Rough figures, taken from calculations and perturbed at random

Task: estimate the approximate hybrid DFT (HSE06) result for B migration by the interstitial mechanism in HfO2 (space group Pca21) (polar orthorhombic, charge -1).
Answer: [1 0 0] migration barrier 1.26 eV

Task: estimate the approximate hybrid DFT (HSE06) result for V_Zn-mediated Cu_Zn diffusion in zinc-blende ZnS (2- charge state, unpaired electrons: 1).
Answer: ΔE_m for 3D migration 0.94 eV

Q: What does approximate DFT (r2SCAN) give for Ge migration by the interstitial mechanism in MgO (space group Fm-3m) (rock-salt, charge 0)?
A: The migration energy in the (1 1 1) plane is 0.24 eV.

Task: estimate the approximate DFT (r2SCAN) result for interstitial calcium (Caᵢ) diffusion in bulk 2H-WS₂ (2+ charge state) (remark: r2SCAN's barrier changed by -0.29 eV from the smaller supercell to the larger, so it may not be converged in the cell's size).
Answer: migration energy in the (0 0 1) plane 1.47 eV

Q: What does approximate DFT (r2SCAN) give for V_Ge-mediated Ti_Ge diffusion in rutile GeO₂ (4- charge state)?
A: The [0 0 1] migration barrier is 3.49 eV.

Task: estimate the approximate DFT (r2SCAN) result for interstitial nickel (Niᵢ) diffusion in cuprite Cu₂O (neutral charge state) (remark: At the highest saddle the closed shell isn't the lowest electronic state).
Answer: ΔE_m for 3D migration 0.91 eV

Q: What does approximate DFT (r2SCAN) give for interstitial carbon (Cᵢ) diffusion in zinc-blende CdTe (neutral charge state, unpaired electrons: 2) (remark: If the spin changes on the way, to 0 unpaired electrons, the barrier in r2SCAN could be as low as 0.78 eV; If the spin changes on the way, to 0 unpaired electrons, the barrier in HSE06 could be as low as 0.80 eV)?
A: The ΔE_m for 3D migration is 1.05 eV.

Q: What does approximate DFT (r2SCAN) give for interstitial helium (Heᵢ) diffusion in zinc-blende GaAs (neutral charge state)?
A: The ΔE_m for 3D migration is 1.08 eV.

Task: estimate the approximate DFT (r2SCAN) result for interstitial sulfur (Sᵢ) diffusion in orthorhombic YF₃ (2- charge state).
Answer: migration energy in the (1 0 0) plane 1.74 eV

Q: What does approximate DFT (r2SCAN) give for interstitial sodium (Naᵢ) diffusion in wurtzite ZnO (1+ charge state)?
A: The migration energy in the (0 0 1) plane is 0.82 eV.

Q: What does approximate DFT (r2SCAN) give for V_Cu-mediated Pt_Cu diffusion in fcc Cu?
A: The ΔE_m for 3D migration is 1.39 eV.

Q: What does approximate DFT (r2SCAN) give for V_Al-mediated Ge_Al diffusion in wurtzite AlN (2- charge state)?
A: The migration energy in the (0 0 1) plane is 2.22 eV.

Q: What does approximate DFT (r2SCAN) give for interstitial palladium (Pdᵢ) diffusion in ordered zinc-blende SiGe (neutral charge state)?
A: The ΔE_m for 3D migration is 0.63 eV.

Q: What does approximate DFT (r2SCAN) give for interstitial sulfur (Sᵢ) diffusion in θ-Al₂O₃ (2- charge state)?
A: The [0 1 0] migration barrier is 2.11 eV.

Task: estimate the approximate DFT (r2SCAN) result for V_Zr-mediated In_Zr diffusion in monoclinic ZrO₂ (5- charge state) (remark: The guest and the vacancy have formal charges of one sign, so they may repel, and be kept together only by the definition).
Answer: [0 0 1] migration barrier 2.19 eV

Task: estimate the approximate hybrid DFT (HSE06) result for Bi migration by the vacancy mechanism in Si (space group Fd-3m) (diamond-cubic, on Si's site, paired with a vacancy of Si, charge +1) (remark: r2SCAN's barrier changed by -0.30 eV from the smaller supercell to the larger, so it may not be converged in the cell's size; In r2SCAN, at the lowest form, the triplet lies only +0.11 eV from the closed shell before it relaxes, and it has a path only in the smaller cell).
Answer: ΔE_m for 3D migration 1.82 eV

Q: What does approximate DFT (r2SCAN) give for V_Ir-mediated Ag_Ir diffusion in fcc Ir?
A: The ΔE_m for 3D migration is 2.69 eV.

Task: estimate the approximate DFT (r2SCAN) result for Mo migration by the vacancy mechanism in Pt (space group Fm-3m) (fcc, on Pt's site, paired with a vacancy of Pt).
Answer: ΔE_m for 3D migration 2.31 eV

Q: What does approximate hybrid DFT (HSE06) give for interstitial hydrogen (Hᵢ) diffusion in bixbyite Y₂O₃ (1+ charge state)?
A: The ΔE_m for 3D migration is 0.91 eV.

Q: What does approximate hybrid DFT (HSE06) give for interstitial titanium (Tiᵢ) diffusion in wurtzite GaN (2+ charge state, unpaired electrons: 2) (remark: If the spin changes on the way, to 0 unpaired electrons, the barrier in r2SCAN could be as low as 1.26 eV; If the spin changes on the way, to 0 unpaired electrons, the barrier in HSE06 could be as low as 1.52 eV)?
A: The migration energy in the (0 0 1) plane is 2.16 eV.

Task: estimate the approximate DFT (r2SCAN) result for interstitial gold (Auᵢ) diffusion in rutile TiO₂ (3+ charge state) (remark: The test that the top is a first-order saddle didn't settle).
Answer: [0 0 1] migration barrier 0.97 eV

Task: estimate the approximate DFT (r2SCAN) result for interstitial fluorine (Fᵢ) diffusion in zinc-blende BN (1+ charge state) (remark: r2SCAN's barrier changed by +0.38 eV from the smaller supercell to the larger, so it may not be converged in the cell's size).
Answer: ΔE_m for 3D migration 1.49 eV

Task: estimate the approximate DFT (r2SCAN) result for Ag migration by the vacancy mechanism in ZrN (space group Fm-3m) (rock-salt, on Zr's site, paired with a vacancy of Zr).
Answer: ΔE_m for 3D migration 3.22 eV

Q: What does approximate DFT (r2SCAN) give for V_Ca-mediated Na_Ca diffusion in fluorite-type CaF₂ (3- charge state) (remark: The guest and the vacancy have formal charges of one sign, so they may repel, and be kept together only by the definition)?
A: The ΔE_m for 3D migration is 2.14 eV.